Estimated by a model fitted to DFT

B2 NdHg(100) deposited on hexagonal Co(0001) / ML-r2SCAN+rVV10 / work of separation: 3.3 J/m²
hexagonal Mo2GaC(0001) deposited on rhombohedral Ba3Nb2O8(0001) / ML-r2SCAN+rVV10 (remark: this method failed a lab check: work of separation) / work of separation: 0.45 J/m²